Machine-learning estimates, not calculations

* TiO2(110) (P4_2/mnm)/cubic MgSe2(110): surrogate r2SCAN+rVV10 work of separation per unit area 1.2 J m-2
* hexagonal Mg(0001)/WC-type MoP(10-11): surrogate r2SCAN+rVV10 work of separation per unit area 2.55 J m-2
* F-43m BeS(110) on R-3m Th3N4(0001): surrogate r2SCAN+rVV10 work of separation per unit area 1.21 J m-2
* P63/mmc PtSn(10-11) on Fm-3m InTe(110): surrogate r2SCAN+rVV10 work of separation per unit area 1.53 J m-2
* ZrSi2-type HfGe2(010)/trigonal TiTe2(0001): surrogate r2SCAN+rVV10 work of separation per unit area 1.13 J m-2
* orthorhombic HfSi(210)/tetragonal WSi2(001): surrogate r2SCAN+rVV10 work of separation per unit area 2.76 J m-2
* Ir(111) on TiSi2(010) (C54 structure): surrogate r2SCAN+rVV10 (remark: this method has passed no lab check, and failed one on pairs that react) interface separation energy 4.53 J m-2
* orthorhombic CrB(010)/WC-type MoP(10-11): surrogate r2SCAN+rVV10 work of separation per unit area 4.53 J m-2
* I4/m CsAgO(110) on Pnma CaTiO3(010): surrogate r2SCAN+rVV10 work of separation per unit area 0.51 J m-2
* fcc Pd(100)/ilmenite-type CaSnO3(10-14): surrogate r2SCAN+rVV10 (remark: this method failed a lab check: work of separation) work of separation per unit area 1.5 J m-2
* Fm-3m Rh(111) on I4/mmm ZrH2(101): surrogate r2SCAN+rVV10 work of separation per unit area 3.71 J m-2
* Pm-3m Cu3Au(100) on R-3m NaLuS2(10-14): surrogate r2SCAN+rVV10 (remark: this method failed a lab check: work of separation) work of separation per unit area 1.17 J m-2
* Pm-3m NdCd(111) on Fm-3m Cu(111): surrogate r2SCAN+rVV10 work of separation per unit area 2.33 J m-2
* tetragonal TaP(101)/tetragonal Hf3Si2(111): surrogate r2SCAN+rVV10 work of separation per unit area 3.91 J m-2
* orthorhombic PtGe(101)/rhombohedral Sb2Te2Se(0001): surrogate r2SCAN+rVV10 (remark: this method failed a lab check: work of separation) work of separation per unit area 0.77 J m-2
* rock salt-structured HfN(001) with an Ir(001) overlayer: surrogate r2SCAN+rVV10 (remark: this method has passed no lab check, and failed one on pairs that react) interface separation energy 4.56 J m-2
* Fm-3m YH2(111) on I41/a CaZnF4(112): surrogate r2SCAN+rVV10 (remark: this method failed a lab check: work of separation) work of separation per unit area 1.51 J m-2
* R-3 ZnSnF6(01-12) on R-3m NaHF2(11-20): surrogate r2SCAN+rVV10 work of separation per unit area 0.79 J m-2
* hexagonal Be(10-11)/orthorhombic BaPd(111): surrogate r2SCAN+rVV10 work of separation per unit area 2.07 J m-2
* tetragonal FePd(001)/A15 Nb3Te(110): surrogate r2SCAN+rVV10 work of separation per unit area 5.07 J m-2
* L12 VIr3(100)/hexagonal Sc5Ge3(10-10): surrogate r2SCAN+rVV10 work of separation per unit area 4.88 J m-2
* orthorhombic K2PtS2(011)/rock-salt KF(100): surrogate r2SCAN+rVV10 work of separation per unit area 0.27 J m-2
* Fd-3m LuRh2(111) on P-6m2 WC(10-11): surrogate r2SCAN+rVV10 work of separation per unit area 4.54 J m-2
* 6H SiC(0001)A on P-3m1 MgO2H2(0001): surrogate r2SCAN+rVV10 work of separation per unit area 0.49 J m-2
* tetragonal HfSiS(001)/α-Po(100): surrogate r2SCAN+rVV10 work of separation per unit area 0.46 J m-2
* Pnma Fe3C(010) on I-42d CuGaSe2(101): surrogate r2SCAN+rVV10 (remark: this method failed a lab check: work of separation) work of separation per unit area 2.22 J m-2
* α-Ti3SiC2(0001)/MAX-phase Ti2AlN(0001): surrogate r2SCAN+rVV10 work of separation per unit area 5.98 J m-2
* cubic Nb3Al2C(110)/hexagonal Pt2Ge(10-11): surrogate r2SCAN+rVV10 work of separation per unit area 4.1 J m-2
* orthorhombic Pd3Te2(110)/tetragonal Ga2Te5(100): surrogate r2SCAN+rVV10 (remark: this method failed a lab check: work of separation) work of separation per unit area 0.82 J m-2
* cubic YIr2(110)/scheelite-type CaZnF4(001): surrogate r2SCAN+rVV10 (remark: this method failed a lab check: work of separation) work of separation per unit area 2.12 J m-2
* tetragonal BaCu2O2(100)/orthorhombic Ge2ON2(110): surrogate r2SCAN+rVV10 work of separation per unit area 1.9 J m-2
* Fd-3m Lu2Ti2O7(100) on Fd-3m ZnAl2S4(100): surrogate r2SCAN+rVV10 work of separation per unit area 1.51 J m-2